compound & method & remark & result \\
\hline
a-C-Ni-H (34 at.% Ni and 27 at.% H, balance C, 2.019 g/cm3) & ML-r2SCAN meta-GGA & a learned potential made the glass & ε(0) 12 \\
InAlAs (In content 75%)/GaAs$_{0.1875}$P$_{0.1875}$Sb$_{0.625}$ interface on GaAs$_{0.3125}$Sb$_{0.6875}$(001) & ML-HSE06 + spin-orbit coupling & this method failed a lab check & VBM of In$_{0.75}$Al$_{0.25}$As relative to GaAs$_{0.1875}$P$_{0.1875}$Sb$_{0.625}$ -0.5 eV \\